Estimated by a model fitted to DFT

Calculations on I4/mmm In(001) on P63mc CdS(10-10) with estimated r²SCAN+rVV10 (remark: this method failed a lab check: work of separation) yield a work of separation of 0.61 J/m2.